Estimated by a model fitted to DFT

compound	theory	remark	result
Pnma Ni3B(010) on Fm-3m ZrN(100)	ML-estimated r²SCAN+rVV10	-	work of interfacial separation 3.59 J/m2
NiAl(110) on HfO2(−111) (baddeleyite structure)	ML-estimated r²SCAN+rVV10	this method failed a lab check: a work of adhesion's change between two substrates	work of separation (WoS) 1.03 J/m2